Values estimated by a neural network for possibly hypothetical materials (not first-principles results)

Al0.6875Ga0.3125As/Zn0.375Cd0.625S on AlP(110) by ML-HSE06 + SOC (remark: this method failed a lab check) => hole barrier from the first layer into the second 1.29 eV
AlGaP (Al fraction 0.375)/GaAsSb (Sb fraction 0.25) heterojunction, coherently strained to (001)-oriented GaAs by ML-HSE06 + SOC (remark: this method failed a lab check) => hole barrier from the first layer into the second -0.92 eV
GaAs0.4375Sb0.5625/InP0.6875Sb0.3125 on InAs(001) by ML-HSE06 + SOC (remark: this method failed a lab check) => hole barrier from the first layer into the second 0.35 eV
cadmium selenide/In0.0625Al0.9375As0.1875P0.8125 heterojunction, coherently strained to (110)-oriented GaAs by ML-HSE06 + SOC (remark: this method failed a lab check) => hole barrier from the first layer into the second 0.14 eV
In0.4375Al0.5625As/AlAs on In0.1875Al0.8125As(001) by ML-HSE06 + SOC (remark: this method failed a lab check) => hole barrier from the first layer into the second 0.27 eV
ZnCdSe (Zn fraction 0.625)/Zn0.4375Cd0.0625Mg0.5Se heterojunction, coherently strained to (001)-oriented GaAs by ML-HSE06 + SOC (remark: this method failed a lab check) => hole barrier from the first layer into the second 0.44 eV
AlGaAs (Al fraction 0.5)/aluminum phosphide heterojunction, coherently strained to (001)-oriented InP by ML-HSE06 + SOC (remark: this method failed a lab check) => hole barrier from the first layer into the second 0.53 eV
InGaAs (In fraction 0.8125)/GaAsP (P fraction 0.5) heterojunction, coherently strained to (001)-oriented InP by ML-HSE06 + SOC (remark: this method failed a lab check) => hole barrier from the first layer into the second 0.04 eV
ZnCdSe (Zn fraction 0.6875)/ZnSSe (Se fraction 0.875) heterojunction, coherently strained to (001)-oriented Zn0.8125Cd0.1875Se0.5625Te0.4375 by ML-HSE06 + SOC (remark: this method failed a lab check) => hole barrier from the first layer into the second -0.07 eV
Zn0.3125Cd0.5Mg0.1875Se/ZnMgSe (Zn fraction 0.3125) heterojunction, coherently strained to (001)-oriented InAs by ML-HSE06 + SOC (remark: this method failed a lab check) => hole barrier from the first layer into the second 0.32 eV
AlGaAs (Al fraction 0.1875)/In0.25Al0.75As0.75P0.25 heterojunction, coherently strained to (001)-oriented GaAs by ML-HSE06 + SOC (remark: this method failed a lab check) => hole barrier from the first layer into the second 0.35 eV
aluminum phosphide/Al0.5Ga0.5As0.0625P0.9375 heterojunction, coherently strained to (001)-oriented AlAs0.1875P0.8125 by ML-HSE06 + SOC (remark: this method failed a lab check) => hole barrier from the first layer into the second -0.35 eV